Properties predicted by machine learning for materials that may not exist (not first-principles results):

Compound	Functional	Remark	Work of separation (WoS) [J m-2]
tetragonal CdGeAs₂ (101)/orthorhombic SiSe₂ (010)	ML-r²SCAN+rVV10	this method failed a lab check	0.17
P6/mmm YGa2(10-11) on R-3m RbLaO2(10-14), fit 2	ML-r²SCAN+rVV10	this method failed a lab check	0.84
fluorite-type NiSi₂ (111)/tetragonal FePt (100)	ML-r²SCAN+rVV10	this method failed a lab check	3.87
tetragonal TaTe₄ (100)/tetragonal BaTiO₃ (110)	ML-r²SCAN+rVV10	this method failed a lab check	0.35
bcc Mo (110)/cubic CaTe (100)	ML-r²SCAN+rVV10	this method failed a lab check	1.39
cubic ZnS (100)/rhombohedral ZrCl₂ (0001)	ML-r²SCAN+rVV10	this method failed a lab check	0.29
orthorhombic TiSi (210)/tetragonal AgGaSe₂ (103)	ML-r²SCAN+rVV10	this method failed a lab check	1.27
hexagonal Si₃N₄ (112̄0)/cubic Li₂Te (110)	ML-r²SCAN+rVV10	this method failed a lab check	1.40
tetragonal Zr₂Ni (110)/tetragonal Ba₂HfS₄ (001)	ML-r²SCAN+rVV10	this method failed a lab check	1.56
tetragonal Sn (100)/tetragonal K₂HgO₂ (001)	ML-r²SCAN+rVV10	this method failed a lab check	0.29
orthorhombic As₂O₅ (100)/stannite Cu₂CdGeTe₄ (001)	ML-r²SCAN+rVV10	this method failed a lab check	0.77
hexagonal BN (0001)/orthorhombic K₂PtS₂ (011)	ML-r²SCAN+rVV10	this method failed a lab check	0.33
Im-3m Nb(110) on Pca21 CoAsS(010)	ML-r²SCAN+rVV10	this method failed a lab check	3.14
bcc Mo (110)/hexagonal MoTe₂ (0001), coincidence cell 2	ML-r²SCAN+rVV10	this method failed a lab check	1.49
monoclinic LuTaO₄ (010)/monoclinic Nb₂Se₃ (101̄)	ML-r²SCAN+rVV10	this method failed a lab check	0.40
I4/mcm Ta2Si(101) on P63/mmc C(0001)	ML-r²SCAN+rVV10	this method failed a lab check	0.81
Fm-3m Co2MnGe(100) on Pnna GeAsSe(001)	ML-r²SCAN+rVV10	this method failed a lab check	2.11
tetragonal Bi₂O₂Te (103)/trigonal TiTe₂ (0001)	ML-r²SCAN+rVV10	this method failed a lab check	0.40
rhombohedral YOF (0001)/cuprite Cu₂O (111)	ML-r²SCAN+rVV10	this method failed a lab check	0.73
cubic LaMg (110)/orthorhombic Au₂O₃ (110)	ML-r²SCAN+rVV10	this method failed a lab check	6.47
orthorhombic KCuO₂ (010)/ferroelectric orthorhombic HfO₂ (100), coincidence cell 2	ML-r²SCAN+rVV10	this method failed a lab check	0.28
bcc Ra (100)/cubic ErSb (100)	ML-r²SCAN+rVV10	this method failed a lab check	0.81
δ-NbN (100)/cubic antiperovskite Ca₃PN (110)	ML-r²SCAN+rVV10	this method failed a lab check	0.83
tetragonal AuI (001)/rhombohedral MgAl₂Se₄ (0001)	ML-r²SCAN+rVV10	this method failed a lab check	0.17